Values estimated by a neural network (not simulated directly).

formula & symmetry & theory & result \\
\hline
Ba$_2$ZnF$_6$ & Cmce & ML-PBEsol+U & clamped-ion dielectric permittivity ε(∞) 2.61 \\
KV(CrO$_4$)$_2$ & R-3 & ML-r2SCAN+U and HSE06 & clamped-ion dielectric permittivity ε(∞) 3.92 \\
Ti$_{18}$Zn$_8$B$_2$TeO$_{49}$ & P2/c & ML-r2SCAN & clamped-ion dielectric permittivity ε(∞) 5.53 \\
KBa$_2$Al$_2$F$_{11}$ & I4/mmm & ML-HSE06 & clamped-ion dielectric permittivity ε(∞) 2.04 \\
Nd$_2$ZrTi$_3$O$_{11}$ & R32 & ML-HSE06 & clamped-ion dielectric permittivity ε(∞) 4.99 \\
C8H5NO6 & C2/c & ML-r2SCAN & r2SCAN high-frequency relative permittivity 2.97 \\
Ba$_3$Sr$_3$Zn$_5$P$_{14}$ & P4/mmm & ML-r2SCAN and r2SCAN+rVV10 & clamped-ion dielectric permittivity ε(∞) 9.3 \\
Sr$_2$Tb$_3$VO$_6$F$_6$ & P321 & ML-r2SCAN & clamped-ion dielectric permittivity ε(∞) 3.25 \\
thorium oxide & P2$_1$/c & ML-PBE0 & clamped-ion dielectric permittivity ε(∞) 4.17 \\
CdPdRbS$_3$ & R3m & ML-r2SCAN & r2SCAN high-frequency relative permittivity 7.49 \\
Sr$_3$Se$_2$S & P-3m1 & ML-r2SCAN & r2SCAN high-frequency relative permittivity 4.56 \\
Na$_2$MnHfS$_4$ & P2/m & ML-r2SCAN & clamped-ion dielectric permittivity ε(∞) 5.99 \\
Sr$_4$Hf$_3$O$_{10}$ & I4/mmm & ML-HSE06 & clamped-ion dielectric permittivity ε(∞) 3.72 \\
BaBS$_3$ & P2$_1$/c & ML-HSE06 & clamped-ion dielectric permittivity ε(∞) 4.28 \\
BeAl2Se4 & Fd-3m & ML-r2SCAN & clamped-ion dielectric permittivity ε(∞) 7.07 \\
Sr$_3$Cu$_2$Fe$_2$S$_5$Se$_2$ & I4/mmm & ML-r2SCAN and PBEsol+U & clamped-ion dielectric permittivity ε(∞) 11.1 \\
KBiNb$_4$O$_4$Cl$_{16}$ & Pnn2 & ML-r2SCANh & clamped-ion dielectric permittivity ε(∞) 3.28 \\
Cs$_2$Rb$_2$HgSb$_2$ & R-3m & ML-r2SCAN & r2SCAN high-frequency relative permittivity 4.94 \\
Ra(PF$_6$)$_2$ & P-4m2 & ML-r2SCAN & r2SCAN high-frequency relative permittivity 1.87 \\
PbYCuS$_3$ & Pnma & ML-HSE06 & clamped-ion dielectric permittivity ε(∞) 7.80 \\
Ba6SrZn2O9 & I4mm & ML-PBEsol+U, on the structure from r2SCAN+U & clamped-ion dielectric permittivity ε(∞) 4.38 \\
Cs$_2$Li$_2$GeS$_4$ & P1 & ML-r2SCAN+rVV10 and HSE06 & clamped-ion dielectric permittivity ε(∞) 3.66 \\
NiZrI$_6$ & Fm-3m & ML-HSE06 & clamped-ion dielectric permittivity ε(∞) 5.25 \\
BaLi$_2$HfS$_5$ & Pnma & ML-HSE06 & clamped-ion dielectric permittivity ε(∞) 5.46 \\
Rb$_5$ClF$_4$ & C2/m & ML-HSE06 & clamped-ion dielectric permittivity ε(∞) 2.07 \\
ScFeO$_3$ & R3c & ML-HSE06 & clamped-ion dielectric permittivity ε(∞) 4.93 \\
calcium magnesium dioxide & P-3m1 & ML-r2SCAN & r2SCAN high-frequency relative permittivity 3.33 \\
La$_3$Al$_5$O$_{12}$ garnet & - & ML-HSE06 & clamped-ion dielectric permittivity ε(∞) 3.44 \\
Lu(OH)Se & P21/m & ML-HSE06, on the structure from r2SCAN+U & clamped-ion dielectric permittivity ε(∞) 4.89 \\
K$_3$NbO(HF$_2$)F$_5$ & C2/c & ML-PBEsol & clamped-ion dielectric permittivity ε(∞) 2.21 \\
K2CdZr3S8 & R3m & ML-r2SCAN and r2SCAN+rVV10 & clamped-ion dielectric permittivity ε(∞) 5.84 \\
Ga$_5$Sb$_4$P & I-4 & ML-HSE06 & clamped-ion dielectric permittivity ε(∞) 12.9 \\